ML estimates for real and hypothetical materials (not simulated directly):

Calculations on a Pd$_{3}$Al/a-ZrO$_{2}$ stack, interfacial oxygen 4.5 nm⁻² with ML-DFT (r2SCAN) (remark: a learned potential made the glass) yield a work of separation W$_{sep}$ without relaxation of 3.51 J m-2. With an ML model of a dielectric-dependent hybrid + spin-orbit coupling, we obtain for the Ba$_{x}$Ca$_{1-x}$ZrO$_{3}$ (x = 0.5)/LaSc$_{x}$Lu$_{1-x}$O$_{3}$ (x = 0.5) heterojunction on a (001) Ba$_{0.5}$Sr$_{0.5}$HfO$_{3}$ substrate (remark: this method failed a lab check) a barrier height for electrons going from Ba$_{0.5}$Ca$_{0.5}$ZrO$_{3}$ to LaSc$_{0.5}$Lu$_{0.5}$O$_{3}$ of 1.50 eV. Calculations on a CoSi$_{2}$(111) contact to monolayer MoSi$_{2}$N$_{4}$ with ML-r2SCAN+rVV10 yield an ideal work of separation (unrelaxed) of 0.34 J m-2. Calculations on the CaHBr(001) [P4/nmm]/SrZnO$_{2}$(001) [Pnma] interface with ML-r2SCAN+rVV10 (remark: this method failed a lab check) yield a work of separation per unit area of 0.51 J m-2. Calculations on hexagonal Ag$_{16}$Au$_{9}$Ca$_{6}$Cd$_{9}$Lu$_{6}$ in #187 with ML-DFT (r2SCAN) yield a B$_{0}$ of 74 GPa. Calculations on a dilute Ba solute in Cu in Fm-3m with ML-DFT (r2SCAN) yield a solution enthalpy referenced to the pure solute element of 4.31 eV. Calculations on amorphous Zr$_{0.39}$Y$_{0.22}$Al$_{0.2}$Hf$_{0.19}$O$_{1.79}$ with ML-r2SCAN+rVV10 (remark: a learned potential made the glass) yield a formation energy of -3.65 eV/atom. Calculations on the Mo$_{3}$B$_{2}$(100) [P4/mbm]/Fe$_{3}$Al$_{2}$Si$_{4}$(001) [Cmcm] interface with ML-r2SCAN+rVV10 (remark: this method failed a lab check) yield a work of separation per unit area of 4.90 J m-2. With ML-hybrid DFT (HSE06), we obtain for amorphous Y45S38Mg17 oxynitride with 17% N (remark: a learned potential made the glass) an estimated bandgap with tail states of 4.53 eV. With ML-DFT (r2SCAN), we obtain for F-doped Ag at 600 K a segregation free energy at grain boundaries (ΔF$_{seg}$) of -0.61 eV. Calculations on crystalline HfAlC2 on amorphous Al2O3 with ML-DFT (r2SCAN) (remark: a learned potential made the glass; this method failed a lab check) yield an EWF of 3.64 eV. With ML-DFT (r2SCAN), we obtain for a (100) slab of tetragonal AuScZn$_{4}$ in #119 a surface energy γ of 1.22 J m-2. Calculations on R3m InSe(0001) on P63/mmc MnTe(0001) with ML-r2SCAN+rVV10 with HSE06 band edges yield a barrier height for holes going from InSe to MnTe of -0.11 eV. With ML-r2SCAN+rVV10, we obtain for hexagonal As$_{6}$Ce$_{8}$In$_{3}$Na$_{6}$Sn$_{3}$ in #187 a G-modulus of 26.7 GPa. With ML-DFT (r2SCAN), we obtain for amorphous H$_{11}$N$_{8}$O$_{2}$Si$_{79}$ (ρ = 2.135 g/cm³) (remark: a learned potential made the glass) a static dielectric constant of 13.8. Calculations on triclinic CoH$_{12}$N$_{8}$P$_{14}$ in #2 with ML-r2SCAN+rVV10 yield a hole eff. mass of 8.1 m_e.